Estimates, from a fitted model

For each compound: ML-estimated energy gap [eV]; ML-estimated melting point [kelvins]
NaTaWO6 | 3.6, 1659
ordered Al₀.₅In₀.₅AgTe₂ | 1.5, 1060
CuEuInTe₃ | 1.2, 1106
RbHg₂BBr₂O₃ | 3.8, 771
O3Cu0.85Ga0.15N0.91 | 2.9, 639
BeGeSb₀.₅As₀.₅P | 1.3, 1283
ZnSiGe₃O₆N₄H₄ | 4.5, 1035
beryllium phosphide | 1.6, 1981